We used a machine-learned model to estimate what the named method would give for every value below; these are not calculations or measurements. Some random noise has been added.

For the work of separation (relaxed, with the impurity staying on whichever surface gives the lower energy) for the interface between Cu(111) and Zr-ended ZrB2(0001) (aluminium diboride structure) containing 13.2 atoms/nm² of Cl (remark: this method has passed no lab check, and failed one on pairs that react), the estimated r2SCAN+rVV10 value is about 0.7 J/m².
Using estimated r2SCAN, we find that the relaxed adhesion energy (work per area to split the interface, minimized over which surface keeps the impurity) for MnP-type NiGe(111) coated with Cu(111), with Cr at 3/4 monolayer coverage at the boundary (remark: not checked against measurements) is 3.0 J/m².
The estimated r2SCAN prediction for the work of separation (relaxed separated slabs minus the joined interface, per unit area, with the impurity on its preferred side) of a layer of Au(001) on a substrate of Fe2P-type Pd2Si(11-21) with N at 4.7 atoms per nm² sandwiched between them (remark: not checked against measurements) is 0.9 J/m2.
At the estimated r2SCAN level, the relaxed separation work for the Sn(100)/Hf-ended aluminium diboride-type HfB2(0001) interface with N at 4.9 atoms per nm² (remark: not checked against measurements) is about 1.5 J/m².
Estimated r2SCAN+rVV10 | Cu(111) on Nb-ended aluminium diboride-type NbB2(0001) with O impurities at 1.3e15 cm⁻² where the two meet (remark: this method has passed no lab check, and failed one on pairs that react) | film-substrate work of separation (including relaxation, with the impurity remaining on the surface where it is more stable) | 1.1 J/m2
System: TiN(001) bonded to MoB(112) (α-MoB structure) with F at a dose of 1.0e15 cm^-2 in between (remark: this method has passed no lab check, and failed one on pairs that react); functional: estimated r2SCAN+rVV10; relaxed adhesion energy (work per area to split the interface, minimized over which surface keeps the impurity): 1.0 J/m2.
In estimated r2SCAN, the work of separation after relaxation associated with the Cu(111)/Sc-ended aluminium diboride-type ScB2(0001) interface after the addition of 6.5 Ti atoms per square nanometre (remark: not checked against measurements) is 3.10 J/m2.
Modelling Nb(110) on rutile-type MgF2(101) with a sheet density of 3.9e14 S atoms per cm² trapped beneath the film (remark: this method failed a lab check: a work of adhesion's change between two substrates) with estimated r2SCAN+rVV10, one finds that the relaxed adhesion energy (work per area to split the interface, minimized over which surface keeps the impurity) is 0.5 J/m2.
Estimated relaxed interfacial work of separation for Au(001) on CuAl2-type Ta2B(101) with S at 5.4 atoms per nm² trapped beneath the film (remark: not checked against measurements) (estimated r2SCAN): 1.00 J/m2.
Estimated r2SCAN+rVV10 predicts the relaxed adhesion energy (work per area to split the interface, minimized over which surface keeps the impurity) for a film of Ru(0001) on rock salt-type SrO(001) with 6.5e14 C atoms per square centimetre at the interface (remark: this method failed a lab check: a work of adhesion's change between two substrates) to be 1.55 J/m².
For the relaxed work of separation (cost per unit area of detaching the film, with the impurity on the more favourable face) for the Ni(111)/lithium niobate-type LiTaO3(11-20) junction incorporating an amount of H equivalent to 0.60 ML (remark: this method failed a lab check: a work of adhesion's change between two substrates), the estimated r2SCAN+rVV10 value is about 0.7 J/m2.
If you need the relaxed work of separation (cost per unit area of detaching the film, with the impurity on the more favourable face) for the TiAl(101)/TaN-ended ε-Fe2N-type Ta2N(11-21) interface with Al at an areal density of 8.8 nm^-2 (remark: not checked against measurements), estimated r2SCAN gives 2.8 J/m².
According to estimated r2SCAN, the relaxed film-substrate work of separation for the Sr(111)/TaN-ended Ta2N(-12-11) (ε-Fe2N structure) junction incorporating H at a coverage of 0.86 ML (remark: not checked against measurements) equals 1.5 J/m2.
